Properties predicted by machine learning:

1. LiNpMn6Cd3Br21 [P21/c]: ML-r²SCAN+U+rVV10 second-order elastic constant C66 12.4 GPa
2. V3Po2Se2 [C2/m]: ML-r2SCAN second-order elastic constant C66 35.4 GPa
3. Sm2Si4O11 [#14]: ML-r2SCAN second-order elastic constant C66 54.3 GPa
4. MgSnIn2 [P4/mmm]: ML-r2SCAN second-order elastic constant C66 8.3 GPa
5. DyAgIn2Sn [#13]: ML-r2SCAN second-order elastic constant C66 32.1 GPa
6. Sc2Pd3AgAl4 [#115]: ML-r2SCAN second-order elastic constant C66 39.4 GPa
7. Na2NbF7 [P21/c]: ML-r2SCAN second-order elastic constant C66 18.8 GPa
8. Ga5Al [#140]: ML-r2SCAN second-order elastic constant C66 13.7 GPa